Y4MnOSe6 (space group P63mc)
functional: ML-DFT-r2SCAN
electron mass (in the ab plane): 4.2 m_e